Surrogate-model predictions

At the surrogate r2SCAN+rVV10 level, rhombohedral KSmS2(10-14)/cubic zinc gallate (100) shows a work of separation of 1.28 J/m².
At the surrogate r2SCAN+rVV10 level, L12 TmIn3(100)/face-centered cubic platinum(110) shows a work of separation of 4.27 J/m².
According to surrogate r2SCAN+rVV10, La(001) on ZrO2-ended BaZrO3(001) (cubic perovskite structure) (remark: this method failed a lab check: a work of adhesion's change between two substrates) has a work of separation of 1.67 J/m².
According to surrogate r2SCAN+rVV10, Cmcm HfTe5(010) on P63/mcm Hf5Si3(0001) has a work of separation of 1.88 J/m².
At the surrogate r2SCAN+rVV10 level, tetragonal hafnium dihydride (112)/cubic lead sulfide (100) (remark: this method failed a lab check: work of separation) shows a work of separation of 1.64 J/m².
According to surrogate r2SCAN+rVV10, hexagonal Ba4Ta2O9(0001)/rhombohedral double perovskite Ba2BiSbO6(10-11) has a work of separation of 0.99 J/m².
At the surrogate r2SCAN+rVV10 level, Fm-3m NiSi2(110) on Fm-3m YB12(111) shows a work of separation of 3.04 J/m².
At the surrogate r2SCAN+rVV10 level, cubic germanium(110)/orthorhombic molybdenum trioxide (100) shows a work of separation of 0.7 J/m².
According to surrogate r2SCAN+rVV10, P6/mmm SrAg5(0001) on Amm2 BaTiO3(010) (remark: this method failed a lab check: work of separation) has a work of separation of 1.1 J/m².
According to surrogate r2SCAN+rVV10, cubic Laves phase NdMg2(111)/cubic MgAu(111) has a work of separation of 2.24 J/m².
According to surrogate r2SCAN+rVV10, Cmcm HfSi2(021) on R-3m Bi4Se3(0001) has a work of separation of 0.68 J/m².
At the surrogate r2SCAN+rVV10 level, tetragonal Nb3Si2(100)/tetragonal tin(100) shows a work of separation of 2.44 J/m².
At the surrogate r2SCAN+rVV10 level, full-Heusler Co2MnAl(111)/trigonal magnesium chloride (0001) (remark: this method failed a lab check: work of separation) shows a work of separation of 0.31 J/m².
According to surrogate r2SCAN+rVV10, rhombohedral Bi4Se3(0001)/cubic rubidium oxide (111) (remark: this method failed a lab check: work of separation) has a work of separation of 0.4 J/m².
At the surrogate r2SCAN+rVV10 level, tetragonal yttrium disilicide (001)/rhombohedral perovskite LaCuO3(11-20) shows a work of separation of 3.75 J/m².
At the surrogate r2SCAN+rVV10 level, TiAl3-type NbGa3(001)/tetragonal zinc fluoride (100) (remark: this method failed a lab check: work of separation) shows a work of separation of 0.92 J/m².
At the surrogate r2SCAN+rVV10 level, tetragonal Ta5Ge3(110)/cubic Nb3Pt(110) shows a work of separation of 5.15 J/m².
According to surrogate r2SCAN+rVV10, cubic antiperovskite Ca3PN(110)/skutterudite iridium triantimonide (110) has a work of separation of 1.67 J/m².
At the surrogate r2SCAN+rVV10 level, orthorhombic germanium monosulfide (001)/cubic indium phosphide (110) shows a work of separation of 0.45 J/m².
At the surrogate r2SCAN+rVV10 level, Ni(001) on Zr-ended SrZrO3(010) (orthorhombic perovskite structure) (remark: this method failed a lab check: a work of adhesion's change between two substrates) shows a work of separation of 1.75 J/m².
At the surrogate r2SCAN+rVV10 level, D0a Cu3Al(100)/tetragonal tantalum dioxide (100) shows a work of separation of 1.21 J/m².
At the surrogate r2SCAN+rVV10 level, Fm-3m K2PdCl6(111) on Cccm SrGa2Te4(010) shows a work of separation of 0.51 J/m².
At the surrogate r2SCAN+rVV10 level, rhombohedral barium hexafluorogermanate (10-10)/rhombohedral RbDyO2(10-14) shows a work of separation of 0.65 J/m².
At the surrogate r2SCAN+rVV10 level, B2 SmRh(110)/titanium dioxide (100) [P4_2/mnm] (remark: this method failed a lab check: work of separation) shows a work of separation of 1.78 J/m².